Machine-learning estimates, not calculations

Compound; Method; Remark; Ideal work of separation [J/m²]
CaIn2P2(10-10) [P6_3/mmc] covered by SrTl(110) [Pm-3m]; estimated r²SCAN+rVV10; this method failed a lab check: work of separation; 0.78
barium fluoride (110) [Fm-3m] covered by platinum digermanide (101) [Pnnm]; estimated r²SCAN+rVV10; this method failed a lab check: work of separation; 0.58
CaTi2O4(001) [Cmcm] covered by NbGa3(101) [I4/mmm]; estimated r²SCAN+rVV10; -; 1.48
strontium metaniobate (010) [P2_1/c] covered by barium peroxide (001) [I4/mmm]; estimated r²SCAN+rVV10; -; 0.67